# Approximate values from a learned model

Task: estimate the ML-DFT-r2SCAN result for SrGaO(BO$_{3}$) (space group Pbam) (temp. 300 K).
Answer: κ$_{L}$ (isotopically pure) 2.4 W/m·K

Task: estimate the ML-DFT-r2SCAN result for Bi$_{6}$MgO$_{7}$(PO$_{4}$)$_{2}$ (space group C2) (temperature: 300).
Answer: isotopically pure average lattice thermal conductivity at room temperature (r2SCAN, BTE) 1.0 W/m·K

Task: estimate the ML-DFT-r2SCAN result for ordered Hf$_{0.75}$Ti$_{0.25}$S$_{2}$ (space group P$\bar{1}$).
Answer: isotopically pure average lattice thermal conductivity at room temperature (r2SCAN, BTE) 4 W/m·K

Task: estimate the ML-r2SCAN+rVV10 result for Ba$_{2}$TmInTe$_{5}$ (space group Cmc2$_{1}$) (temp. 300 K).
Answer: κ$_{L}$ (isotopically pure) 1.2 W/m·K